Estimated by a model fitted to DFT

We ran estimated r²SCAN+rVV10 on a Fe3O4(110) [Fd-3m]/Ga2O3(100) [C2/m] junction (remark: this method failed a lab check: work of separation) and found that its work of separation W_sep is 1.1 J m-2.

When I4/mcm Hf2Ge(101) on P63mc AlN(10-10) is calculated with estimated r²SCAN+rVV10 (remark: this method failed a lab check: work of separation), the work of separation W_sep is 2.1 J m-2.